- tetragonal Sc<sub>2</sub>FeAg (space group #123): ML-DFT (r2SCAN) E<sub>form</sub> -0.12 eV per atom